Within ML-DFT (r2SCAN), GaCu<sub>4</sub>Mg<sub>3</sub> [R-3m, #166] is found to have a modulus of rigidity (G) of 43.9 GPa.
The (110) surface plane of Sn<sub>4</sub>AlCs<sub>3</sub> [Pmmn, #59] was studied in ML-DFT (r2SCAN), where its ionization potential equals 2.12 eV.
Within ML-r²SCAN+rVV10, a neutral Se vacancy in AlSe [R3m] (Se-rich) is found to have a defect formation energy of 3.66 eV.
MgGe<sub>3</sub>Se<sub>4</sub> [Pm, #6] was studied in ML-r²SCAN and r²SCAN+rVV10, where its electronic part of the relative permittivity (ε<sub>el</sub>) equals 12.7.
Ti-Al-Hf-O glass (cation ratio Ti:Al:Hf = 62:24:14) was studied in ML-r²SCAN+rVV10 (remark: a learned potential made the glass), where its per-atom formation energy equals -3.35 eV per atom.
Within ML-DFT (r2SCAN), disodium trititanate [P2<sub>1</sub>/m, #11] is found to have an isotopically pure average lattice thermal conductivity at room temperature (r2SCAN, BTE) of 2.07 W/m·K.
Within ML-r²SCAN+rVV10 with HSE06 band edges, P-3m1 Ge2Sb2Te5(0001) on F-43m GaAs(110) is found to have a valence band offset E<sub>v</sub>(Ge<sub>2</sub>Sb<sub>2</sub>Te<sub>5</sub>) − E<sub>v</sub>(GaAs) of 0.26 eV.
amorphous Al62Zn38 oxide was studied in ML-r²SCAN+rVV10 (remark: a learned potential made the glass), where its mass density equals 3.88 g cm⁻³.
a largely disordered TcZr electrode on a-ZrO<sub>2</sub> was studied in ML-DFT (r2SCAN) (remark: a learned potential made the glass), where its work per unit area to separate the interface without relaxation equals 4.26 J m⁻².
Within ML-r²SCAN+rVV10, Tl(0001) on LaScO3(010) (orthorhombic perovskite structure) (remark: this method failed a lab check) is found to have an interfacial cleavage energy of 1.03 J m⁻².
A neutral Ti vacancy in Ti4CuO2 [P63/mmc] (Ti-rich) was studied in ML-DFT (r2SCAN), where its defect formation energy equals 1.56 eV.
Within ML-DFT (r2SCAN), Ta-Nb-Si-O glass (cation ratio Ta:Nb:Si = 45:30:25) (remark: a learned potential made the glass) is found to have a static relative permittivity of 14.1.